Provenance: each value below was estimated by a machine-learned model emulating the named method, and none was calculated or measured. Some random noise has been added.

In this work, the dopant segregation energy (best interface site relative to the semiconductor interior, negative if the interface is preferred) for substitutional In at the Ge(111) face beneath a layer of Pt (remark: an idealized interface) at the ML-r2SCAN meta-GGA level is about -0.98 eV.
Turning to one Ag atom in an interstitial position at the junction of Y and SiGe(100) (remark: an idealized interface), the ML-r2SCAN meta-GGA best-site segregation energy (interface minus semiconductor interior) amounts to about -3.18 eV.
We consider Sb at a site normally held by Si at the interface that Si(110) forms with Ir2Si (remark: an idealized interface), for which the ML-r2SCAN meta-GGA segregation energy (final minus initial energy as the dopant leaves the semiconductor interior for the best interface site) is -0.94 eV.
Method: ML-r2SCAN meta-GGA; property: interface segregation energy; structure: an interstitial Cu atom placed at the a-Al0.6Si0.4O1.7-on-Si(100) interface (remark: an idealized interface; a learned potential made the glass); value: 0.1 eV.
At the ML-r2SCAN meta-GGA level, the dopant segregation energy (best interface site relative to the semiconductor interior, negative if the interface is preferred) for a single Mn interstitial at the Ge(100) face beneath a layer of a-La0.6Al0.4O1.5 (remark: an idealized interface; a learned potential made the glass) is -1.92 eV.
Checked the ML-r2SCAN meta-GGA dopant segregation energy for the Be_Si substitutional defect in the interfacial region of Zr5Te4/Si(110) (remark: an idealized interface) and got -2.23 eV.
Based on ML-r2SCAN meta-GGA, the segregation energy (dopant energy at the best interface site minus that inside the semiconductor) for Bi on a host lattice site at the Si(100) face beneath a layer of a-La0.8Si0.2O1.6 (remark: an idealized interface; a learned potential made the glass) is estimated at -0.05 eV.
This section concerns an interface between alpha-FeSi2 (tetragonal) and Ge(100) containing Se at a site normally held by Ge (remark: an idealized interface), whose segregation energy (minimum dopant energy over interface sites minus its energy within the semiconductor) in ML-r2SCAN meta-GGA is about -2.4 eV.
